A fitted model's guesses for possibly hypothetical materials (not simulated directly).

Within ML-r²SCAN+rVV10, TiN(001) on LaInO3(001) (orthorhombic perovskite structure) (remark: this method failed a lab check) is found to have a work of separation (WoS) of 1.87 J/m2.
tantalum(V) nitride (110) with a rhenium (0001) overlayer was studied in ML-r²SCAN+rVV10 (remark: this method failed a lab check), where its work of separation (WoS) equals 2.32 J/m2.
Within ML-r²SCAN+rVV10, Ca-terminated calcium zirconate (010) with a gold (001) overlayer (remark: this method failed a lab check) is found to have a work of separation (WoS) of 0.93 J/m2.
Within ML-r²SCAN+rVV10, dimolybdenum carbide (110) with a barium (110) overlayer (remark: this method failed a lab check) is found to have a work of separation (WoS) of 2.17 J/m2.
strontium fluoride (111) with a CuZn (110) overlayer was studied in ML-r²SCAN+rVV10 (remark: this method failed a lab check), where its work of separation (WoS) equals 0.40 J/m2.
Within ML-r²SCAN+rVV10, ruthenium diboride (110) with a titanium nitride (001) overlayer (remark: this method failed a lab check) is found to have a work of separation (WoS) of 2.12 J/m2.
Mo-terminated molybdenum diboride (0001) with a platinum (111) overlayer was studied in ML-r²SCAN+rVV10 (remark: this method failed a lab check), where its work of separation (WoS) equals 5.57 J/m2.
CoO-terminated PtCoO<sub>2</sub> (01−11) with an AgMg (110) overlayer was studied in ML-r²SCAN+rVV10 (remark: this method failed a lab check), where its work of separation (WoS) equals 2.54 J/m2.